Bi2ScInO6 [P21/m] by ML-r²SCAN → effective mass of holes 1.9 mₑ